Estimated by a model fitted to DFT

| formula | space group | system | theory | remark | result |
|---|---|---|---|---|---|
| tin oxide (SnO2) | P42/mnm | diffusion of tin-site antimony via tin vacancies, rutile, charge state -3 | ML-estimated DFT-HSE06 | - | migration barrier 3.25 eV |
| 3C-SiC | - | Sc_C–B_C center | ML-predicted DFT-HSE06 | - | binding energy of the complex (positive = bound) for neutral defects 1.57 eV |
| m-HfO2 | - | N_i–V_O center | surrogate DFT-HSE06 | - | binding energy of the complex (positive = bound) for Fermi level in the middle of the gap 2.39 eV |
| aluminum nitride (AlN) | - | Al_i–C_N center | ML-estimated DFT-HSE06 | - | binding energy of the complex (positive = bound) for (C_N–Al_i)•• formed from C_N′ + Al_i••• 2.93 eV |
| HfZrO4 | Pc | N on O's site next to a vacancy of Hf, an ordered alloy | ML-predicted DFT-HSE06 | - | binding energy of the complex (positive = bound) for Fermi level in the middle of the gap 0.04 eV |
| θ-Al2O3 | C2/m | Co_i–Sn_Al center | estimated DFT-HSE06 | shallow levels aren't counted | (3+/2+) defect level above the top of the valence band 1.69 eV |
| wurtzite GaN | P63mc | F on N's site next to Ti on Ga's site | ML-DFT-HSE06 | shallow levels aren't counted | (2+/+) defect level above the top of the valence band 2.27 eV |
| hexagonal La2O3 | - | Co_i–Fe_La center | surrogate DFT-HSE06 | - | binding energy of the complex (positive = bound) for Fermi level at the conduction band minimum 0.67 eV |
| monoclinic ZrO2 | P21/c | In on Zr's site next to Sr on Zr's site | ML-predicted DFT-HSE06 | - | binding energy of the complex (positive = bound) for Fermi level at the conduction band minimum -0.23 eV |